# Learned estimates of DFT results

ML-DD-r²SCANH with spin-orbit coupling run on VMg2N3 [Cmcm] finished: predicted E_gap = 2.1 eV
ML-r²SCAN+rVV10 run on single-layer GaTe contacted by W(100) finished: unrelaxed W_sep = 3.9 J m-2
ML-RPBE run on Ti5Ge2Sb [I4/mcm], (101) surface finished: H adsorption energy (RPBE) = -1.1 eV
ML-r²SCAN+rVV10 run on La2TiO5(001)/LaCd(100) junction, lattice match 2 (remark: this method failed a lab check) finished: separation work = 1.9 J m-2